Estimates, from a fitted model

Columns: ML-estimated highest phonon frequency [meV]; ML-estimated Debye temperature [K]; ML-estimated enthalpy of formation [eV/atom]; ML-estimated Young modulus [GPa]
CaNi₀.₄Pt₀.₆Si₃ (No. 107) is 48.9 402 -0.57 131
Sr₅Cu₃Si₄Mo₂O₂₀ is 133 398 -2.69 100
MgRb₂Se₂O₁₄H₁₂ is 340 299 -1.29 29.9
BiLiCs₂Cl₆ is 36.0 170 -1.77 26.2
PtTl₂C₂I₈ is 83.5 97.2 -0.14 14.8
Ca4SbPO is 49.2 366 -1.83 95
YBH₉N₅ is 491 435 -0.58 48.4
MgTbGe is 34.8 331 -0.74 121